Surrogate-model predictions

crystal	method	remark	work of separation [J m⁻²]
Nb(110) on Nb2O5(110) (B-type pentoxide structure)	estimated r2SCAN+rVV10	this method failed a lab check: a work of adhesion's change between two substrates	2.6
YbHg(110) grown on YSb(100)	estimated r2SCAN+rVV10	-	1.3
LiPb(11-20) grown on Pd4S(100)	estimated r2SCAN+rVV10	-	2.4
Pnnm OsP2(001) on P312 SrGeTeO6(0001)	estimated r2SCAN+rVV10	-	0.6
C2/m Nb6C5(110) on I4/mmm OsAl2(001)	estimated r2SCAN+rVV10	this method failed a lab check: work of separation	3
Bi2Se3(0001) grown on Sr2NI(0001)	estimated r2SCAN+rVV10	-	0.2
Dy(10-10) grown on CoSi2(110)	estimated r2SCAN+rVV10	-	3.8
Nb5Ge3(110) grown on Cu2GeS3(010)	estimated r2SCAN+rVV10	this method failed a lab check: work of separation	2.8
Zr2Ni(110) grown on ZnSiN2(100)	estimated r2SCAN+rVV10	this method failed a lab check: work of separation	3.2
NbAu2(10-10) grown on CaGe2O5(010)	estimated r2SCAN+rVV10	this method failed a lab check: work of separation	2.4
NiGe(101) grown on Ta(110)	estimated r2SCAN+rVV10	-	4.2
TaSb2(10-1) grown on Ca2SnO4(010)	estimated r2SCAN+rVV10	this method failed a lab check: work of separation	0.9
Fm-3m Al(111) on P4/mmm PdHg(110)	estimated r2SCAN+rVV10	-	2.3
P63mc MoN(10-10) on Cmcm YGe3(021)	estimated r2SCAN+rVV10	-	2.5
NbSi2(10-10) grown on tetragonal YSi2(001)	estimated r2SCAN+rVV10	-	2.6
Hf(0001) on Ti-ended Ti3SiC2(0001) (312 MAX structure)	estimated r2SCAN+rVV10	this method has passed no lab check, and failed one on pairs that react	4.1
Fe(110) grown on TiSi(110)	estimated r2SCAN+rVV10	-	3.5
TaSi2(10-11) grown on MgAu(110)	estimated r2SCAN+rVV10	-	2.1
Fm-3m PbS(100) on Fm-3m MgSe(100)	estimated r2SCAN+rVV10	-	0.4
NdHg(110) grown on cubic CuI(110)	estimated r2SCAN+rVV10	this method failed a lab check: work of separation	1.1
CuPd(110) bonded to orthorhombic perovskite-structured LaInO3(010)	estimated r2SCAN+rVV10	this method failed a lab check: a work of adhesion's change between two substrates	1.9
NaScO2(10-14) grown on MgV2O6(001)	estimated r2SCAN+rVV10	-	1.1
Si(110) grown on YNiSb(110)	estimated r2SCAN+rVV10	-	2.2
Co2MnGe(100) grown on SrO2(001)	estimated r2SCAN+rVV10	this method failed a lab check: work of separation	2.6
HfH2(101) grown on Y2BiO2(001)	estimated r2SCAN+rVV10	-	1.7
Fm-3m HfB12(111) on Fm-3m BaF2(111)	estimated r2SCAN+rVV10	this method failed a lab check: work of separation	0.7
Ta5Si3(110) grown on NiAs(10-10)	estimated r2SCAN+rVV10	-	3.5
Pbcn FeAl3Si2(100) on Pnnm RuSb2(010)	estimated r2SCAN+rVV10	this method failed a lab check: work of separation	2.1
BaO(100) grown on Rb2SnCl6(110)	estimated r2SCAN+rVV10	-	0.2
VIr3(110) grown on CaBr2(110)	estimated r2SCAN+rVV10	this method failed a lab check: work of separation	0.7
K(111) grown on YOF(01-12)	estimated r2SCAN+rVV10	this method failed a lab check: work of separation	0.5
NiSb2(010) grown on Ca2ZnN2(001)	estimated r2SCAN+rVV10	this method failed a lab check: work of separation	0.7